Calculated results with some random noise added

1. 4H-SiC, As at a site normally held by Si as a nearest neighbour of Be at a site normally held by Si: approximate HSE06 binding energy (positive if they attract) (As_Si(+1) + Be_Si(-2) → As_Si–Be_Si(-1)) 0.84 eV
2. wurtzite GaN, S_N-V_N pair carrying total charge +2: approximate r2SCAN (remark: The guest and the vacancy have formal charges of one sign, so they may repel, and be kept together only by the definition) long-range migration barrier (within the (0 0 1) plane) 3.84 eV
3. rhombohedral LaAlO3, Sr atom occupying a La site: approximate HSE06 0/-1 ionization level above the VBM 0.09 eV
4. diamond cubic Si, extra O atom between lattice sites with In on the Si sublattice as its nearest neighbour: approximate HSE06 binding energy (attraction positive) for In_Si(0) + O_i(0) → In_Si–O_i(0) -0.08 eV